{"formula": "film of NiAl(110) on CeO2(111)", "xc": "ML-r2SCAN+rVV10", "remark": "this method failed a lab check", "work of adhesion (lesser of the work of separation and twice the metal surface energy) [J m⁻²]": 1.42}
{"formula": "Ge0.1As0.25Sb0.06Te0.59 glass", "xc": "ML-r2SCAN+rVV10", "remark": "a learned potential made the glass", "average bond length [angstrom]": 2.684}
{"formula": "BaTa3Ga8", "sg": "P3m1", "xc": "ML-r²SCAN", "ε″(633 nm)": 23.9}
{"formula": "hexagonal samarium oxide", "sg": "P-3m1", "case": "T/K = 300", "xc": "ML-r²SCAN", "upper cut-off frequency enclosing 90% of the integrated spectral thermal conductivity κ(ω) [cm^-1]": 263}